About these data: all values are estimated by a machine-learned model of the named method and are neither calculated nor measured. Some random noise has been added.

This section concerns the BaGe6/Si (110) interface with the gold interstitial (remark: an idealized interface), whose dopant segregation energy (best interface site relative to the semiconductor interior, negative if the interface is preferred) in surrogate r²SCAN is -3.0 eV.
For a bromine–hydrogen defect pair (BrGe–HGe) in zincblende SiGe (atomically ordered alloy), the E_bind (neutral pair from neutral constituents, positive = bound) expected from surrogate HSE06 is 2.5 eV.
Within surrogate HSE06, the pair binding energy (neutral pair from neutral constituents, positive = bound) for a beryllium–niobium defect pair (Be_Ge–Nb_i) in diamond-cubic germanium comes to 1.7 eV.
If surrogate HSE06 is used for a vacancy of W next to interstitial Ag in 2H-WSe2 (P63/mmc), the resulting binding energy (positive if they attract) (between neutral defects) is 2.2 eV.
